{"compound": "amorphous SiO2/HfO2 stack with an oxide layer whose cations are 75% lithium and 25% niobium", "method": "ML-r2SCAN", "remark": "a learned potential made the glass; this method failed a lab check; the HfO2 is largely crystalline", "threshold shift [V]": -0.805}
{"compound": "amorphous SiO2/HfO2 with an oxide layer of 50% Sc and 50% Te", "method": "ML-r2SCAN", "remark": "a learned potential made the glass; this method failed a lab check; the HfO2 is largely crystalline", "threshold shift [V]": -0.478}
{"compound": "amorphous SiO2/HfO2 stack with an oxide layer whose cations are 75% terbium and 25% zirconium", "method": "ML-r2SCAN", "remark": "a learned potential made the glass; this method failed a lab check; the HfO2 is largely crystalline", "threshold shift [V]": -0.332}
{"compound": "amorphous SiO2/HfO2 stack with an oxide layer whose cations are 50% polonium and 50% vanadium", "method": "ML-r2SCAN", "remark": "a learned potential made the glass; this method failed a lab check; the HfO2 is largely crystalline", "threshold shift [V]": -0.791}
{"compound": "amorphous SiO2/HfO2 stack with an oxide layer whose cations are 50% barium and 50% radium", "method": "ML-r2SCAN", "remark": "a learned potential made the glass; this method failed a lab check; the HfO2 is largely crystalline", "threshold shift [V]": -1.271}
{"compound": "amorphous SiO2/HfO2 with an oxide layer of 75% Li and 25% Ge", "method": "ML-r2SCAN", "remark": "a learned potential made the glass; this method failed a lab check; the HfO2 is largely crystalline", "threshold shift [V]": -0.713}
{"compound": "amorphous SiO2/HfO2 with an oxide layer of 75% Y and 25% Te", "method": "ML-r2SCAN", "remark": "a learned potential made the glass; this method failed a lab check; the HfO2 is largely crystalline", "threshold shift [V]": -0.432}
{"compound": "amorphous SiO2/HfO2 stack with an oxide layer whose cations are 75% strontium and 25% lead", "method": "ML-r2SCAN", "remark": "a learned potential made the glass; this method failed a lab check; the HfO2 is largely crystalline", "threshold shift [V]": -1.155}
{"compound": "amorphous SiO2/HfO2 with an oxide layer of 75% La and 25% Ti", "method": "ML-r2SCAN", "remark": "a learned potential made the glass; this method failed a lab check; the HfO2 is largely crystalline", "threshold shift [V]": -0.496}
{"compound": "amorphous SiO2/HfO2 stack with an oxide layer whose cations are 75% calcium and 25% thorium", "method": "ML-r2SCAN", "remark": "a learned potential made the glass; this method failed a lab check; the HfO2 is largely crystalline", "threshold shift [V]": -0.771}
{"compound": "amorphous SiO2/HfO2 with an oxide layer of 50% Gd and 50% Yb, at 3.6×10¹⁴ cations/cm²", "method": "ML-r2SCAN", "remark": "a learned potential made the glass; this method failed a lab check; the HfO2 is largely crystalline", "threshold shift [V]": -0.374}
{"compound": "amorphous SiO2/HfO2 stack with an oxide layer whose cations are 50% lutetium and 50% molybdenum", "method": "ML-r2SCAN", "remark": "a learned potential made the glass; this method failed a lab check; the HfO2 is largely crystalline", "threshold shift [V]": -0.119}
{"compound": "amorphous SiO2/HfO2 stack with an oxide layer whose cations are 50% indium and 50% aluminum", "method": "ML-r2SCAN", "remark": "a learned potential made the glass; this method failed a lab check; the HfO2 is largely crystalline", "threshold shift [V]": -0.013}
{"compound": "amorphous SiO2/HfO2 with a dipole layer of U oxide", "method": "ML-r2SCAN", "remark": "a learned potential made the glass; this method failed a lab check; the HfO2 is largely crystalline", "threshold shift [V]": -0.257}
{"compound": "amorphous SiO2/HfO2 stack with an oxide layer whose cations are 75% cesium and 25% yttrium", "method": "ML-r2SCAN", "remark": "a learned potential made the glass; this method failed a lab check; the HfO2 is largely crystalline", "threshold shift [V]": -1.790}
{"compound": "amorphous SiO2/HfO2 stack with an oxide layer whose cations are 75% lutetium and 25% yttrium", "method": "ML-r2SCAN", "remark": "a learned potential made the glass; this method failed a lab check; the HfO2 is largely crystalline", "threshold shift [V]": -0.270}